Machine-learning estimates for possibly hypothetical materials (not calculations).

| Formula | Symmetry | Case | Theory | Remark | Result |
|---|---|---|---|---|---|
| Na2Ca3UTeO13 | R-3 | interstitial O | ML-HSE06 hybrid DFT | further charges may be stable | acceptor ionization energy (-1/0) 2.35 eV |
| 4H-SiC–amorphous Ge0.6In0.4O1.1N0.47 interface | - | - | ML-r²SCAN with hybrid band edges | a learned potential made the glass; this method failed a lab check | conduction band discontinuity (Ge0.6In0.4O1.1N0.47 relative to 4H-SiC) -1.55 eV |